Estimates for ideal, clean interfaces

Calculations on Im-3m W(110) on Pnma BaSi2O5(100) with ML-r2SCAN+rVV10 (remark: this method failed a lab check: work of separation) yield an ideal work of separation (W_sep) of 0.25 J/m^2. Calculations on Pm-3m TmMg(100) on I4/mmm TiAl3(112) with ML-r2SCAN+rVV10 yield an ideal work of separation (W_sep) of 2.58 J/m^2. Calculations on Hf(10-11) on Ti2AlN(0001) with ML-r2SCAN+rVV10 yield an ideal work of separation (W_sep) of 4.17 J/m^2. Calculations on Mo2C(010) on CaCd2Sb2(0001) with ML-r2SCAN+rVV10 (remark: this method failed a lab check: work of separation) yield an ideal work of separation (W_sep) of 2 J/m^2. Calculations on Ag(111) on KI(100) with ML-r2SCAN+rVV10 (remark: this method failed a lab check: work of separation) yield an ideal work of separation (W_sep) of 0.38 J/m^2. Calculations on Fm-3m Pd(111) on P4132 Nb3Al2C(100) with ML-r2SCAN+rVV10 yield an ideal work of separation (W_sep) of 4.47 J/m^2. With ML-r2SCAN+rVV10, we obtain for hexagonal CuAlO2(10-10) on ZrOS(100) an ideal work of separation (W_sep) of 1.42 J/m^2. Calculations on NdNbO4(010) on tetragonal ZrO2(101) with ML-r2SCAN+rVV10 yield an ideal work of separation (W_sep) of 1.55 J/m^2. With ML-r2SCAN+rVV10, we obtain for Na3OCl(110) on HgCdTe2(001) [zincblende (100)] an ideal work of separation (W_sep) of 0.56 J/m^2. With ML-r2SCAN+rVV10, we obtain for IrO2(101) on Ti2N(111) an ideal work of separation (W_sep) of 5.55 J/m^2. With ML-r2SCAN+rVV10, we obtain for WC(11-20) on NaCl(110) (remark: this method failed a lab check: work of separation) an ideal work of separation (W_sep) of 0.65 J/m^2. Calculations on Cm ScAl3N4(010) [wurtzite (11-20)] on Pbcn Rh2O3(100) with ML-r2SCAN+rVV10 yield an ideal work of separation (W_sep) of 3.6 J/m^2. With ML-r2SCAN+rVV10, we obtain for P63/mmc Be(10-11) on Fd-3m PrPt2(111) an ideal work of separation (W_sep) of 3.09 J/m^2. Calculations on Ti2C(111) on NdTe(100) with ML-r2SCAN+rVV10 yield an ideal work of separation (W_sep) of 2.25 J/m^2. Calculations on Pm-3m YPt3(110) on P6/mmm LaCu2(0001) with ML-r2SCAN+rVV10 yield an ideal work of separation (W_sep) of 3.78 J/m^2. With ML-r2SCAN+rVV10, we obtain for SrMg(110) on NbB2(10-11) an ideal work of separation (W_sep) of 2.03 J/m^2. Calculations on orthorhombic BiVO4(010) on BaZnO2(10-10) with ML-r2SCAN+rVV10 yield an ideal work of separation (W_sep) of 0.95 J/m^2. Calculations on I4/m Ta4N5(001) on R-3m CuGaO2(01-12) with ML-r2SCAN+rVV10 (remark: this method failed a lab check: work of separation) yield an ideal work of separation (W_sep) of 1.38 J/m^2. With ML-r2SCAN+rVV10, we obtain for CuInS2(110) on TlInS2(0001) an ideal work of separation (W_sep) of 0.31 J/m^2. Calculations on Pm-3m VRh3(100) on P6/mmm ScB2(0001) with ML-r2SCAN+rVV10 yield an ideal work of separation (W_sep) of 6.24 J/m^2. Calculations on I4/mmm NbGa3(001) on P63/mmc La(0001) with ML-r2SCAN+rVV10 yield an ideal work of separation (W_sep) of 2.64 J/m^2. With ML-r2SCAN+rVV10, we obtain for fcc Co(111) on Sn2S3(001) (remark: this method failed a lab check: work of separation) an ideal work of separation (W_sep) of 1.67 J/m^2. Calculations on Dy(10-10) on HoHg(100) with ML-r2SCAN+rVV10 yield an ideal work of separation (W_sep) of 2.41 J/m^2. With ML-r2SCAN+rVV10, we obtain for β-W(100) on ScSi(010) an ideal work of separation (W_sep) of 3.37 J/m^2. With ML-r2SCAN+rVV10, we obtain for Au(111) on CuAu(110) an ideal work of separation (W_sep) of 2.7 J/m^2. Calculations on YB12(100) on hexagonal GaN(10-10) with ML-r2SCAN+rVV10 (remark: this method failed a lab check: work of separation) yield an ideal work of separation (W_sep) of 2.85 J/m^2. With ML-r2SCAN+rVV10, we obtain for TaSi2(0001) on TeO3(0001) (remark: this method failed a lab check: work of separation) an ideal work of separation (W_sep) of 5.24 J/m^2. With ML-r2SCAN+rVV10, we obtain for Fm-3m Ni(100) on I4/mcm Zr2Si(101) an ideal work of separation (W_sep) of 3.85 J/m^2. With ML-r2SCAN+rVV10, we obtain for P4/nmm LaOF(100) on Pmc21 AlInN2(100) [wurtzite (11-20)] an ideal work of separation (W_sep) of 1.53 J/m^2. Calculations on Pm-3m Ni3Si(100) on Fm-3m ZrB12(100) with ML-r2SCAN+rVV10 yield an ideal work of separation (W_sep) of 5.06 J/m^2. Calculations on Ni5Ge3(100) on Ta5B6(010) with ML-r2SCAN+rVV10 yield an ideal work of separation (W_sep) of 5.16 J/m^2. Calculations on LaRu2(100) on Ta2GaC(0001) with ML-r2SCAN+rVV10 yield an ideal work of separation (W_sep) of 4.37 J/m^2.